a-SiO2/a-HfO2 interface with Cs–U oxide interlayer (cation ratio 50:50) / ML-r2SCAN (remark: a learned potential made the glass; this method failed a lab check; the HfO2 is largely crystalline) / threshold shift -0.86 V